Estimates from a network trained on simulations for known or invented materials (not calculations).

Formula	Space group	Functional	Estimated band gap E_g [eV]
GaGeO3	P-31m	an ML model of an optimally tuned hybrid with spin-orbit coupling	4.93
Ru3SiO8	I-42m	ML-G0W0 with spin-orbit coupling	1.02
TiTaN3	P63/mmc	ML-DFT-HSE06	0.03
NaAsSb2O7	C2	ML-DFT-HSE06	3.38
PaTa2AsSe4O5	Pna21	ML-DFT-HSE06	1.60
Ba2MnBiP	Pm	ML-DFT-HSE06	1.01
BiSbPO6F	P21/m	ML-DFT-HSE06	4.62
V2Ir2InSb	P-4m2	ML-DFT-HSE06	0.89
Mg16IrSi15O48	P1	ML-DFT-HSE06	2.43
Cs2AgIn3S6	C2/c	ML-DFT-HSE06	2.55
La7Ta8TiO8N16	P1	ML-DFT-HSE06	1.27
Cs8Au3Cl4	C2/m	ML-DFT-HSE06	0.00
LiZn2InS4	Pbca	ML-DFT-HSE06	3.22
HgZn2Se3	Fdd2	ML-DFT-HSE06	1.42
Na15Y4	I-43d	ML-DFT-HSE06	0.00
CaGa2I6	P42/m	ML-DD-r²SCANH with spin-orbit coupling	4.16
Zn2PtSn2O8	C2/m	ML-DFT-HSE06	3.10
Ni6Ge2As3S	Pm	ML-DFT-HSE06	0.00
Fe3Ir8Ge	P-62m	ML-DFT-HSE06	0.00
La4O4Se3	Amm2	ML-GW (G0W0@r²SCAN)	2.58
Nb2TeSe3I4	Cm	ML-DFT-HSE06	1.50
Rb3Bi5Te2O13	P63cm	ML-GW (G0W0@r²SCAN)	3.78
LiAlHO	Cm	ML-DD-RSH-CAM with spin-orbit coupling	2.60
Ba2AuP	Cmcm	ML-DFT-HSE06	0.25
H19C21N19O18	Ama2	ML-DFT-HSE06	3.56
SrCaCrNbO6	Pc	ML-DFT-HSE06	3.71
LiSrGaAl2N4	P-1	ML-DFT-HSE06	4.15
Cd3AlSbS3	P3m1	ML-DFT-HSE06	0.95
Ca3Sn2	P43212	ML-DFT-HSE06	0.60
EuHf3Au2Se4O17	C2/m	ML-DFT-HSE06	0.78
Tl2ZrI4F2	C2/m	ML-DFT-HSE06	2.55
Pb2Hf3S8	C2/m	ML-G0W0 with spin-orbit coupling	1.92